Predictions of a model fitted to DFT for materials that may not exist:

Compound  Space group  Theory  Cohesive energy with spin-orbit coupling [eV/atom]
Pt24Sn3Ga3Al2  I-4m2  ML-r2SCAN  5.1
Ga6Nb6La  P6/mmm  ML-r2SCAN  4.9
Pd9V2Zr  P4/mmm  ML-r2SCAN  4.8
Bi2CdCeB2O9  Amm2  ML-r2SCAN  5.2
TlK6Cl8  F222  ML-r²SCAN+rVV10  3.1
CuIr3  P63/mmc  ML-r2SCAN  5.7
HfZrCu4Zn2  P-6m2  ML-r2SCAN  4.0
Y3FeNiSn6  Cmcm  ML-r2SCAN  4.1
Cd3La3PS3I2Cl4  Pmc21  ML-r²SCAN+rVV10  4.1
AlIr2ScLu  I-4m2  ML-r2SCAN  5.9
wadeite (ZrK2Si3O9)  -  ML-r2SCAN  6.2
SbGaTi2S6  P21/m  ML-r2SCAN  4.3
Pd5Sb2Te2  C2/m  ML-r2SCAN  3.6
RhCuZrS4  R-3m  ML-r2SCAN  4.8
Ru3La5  P-1  ML-r2SCAN  4.9
Ca2Mg4VZn3Cu2  Fm-3m  ML-r2SCAN  2.4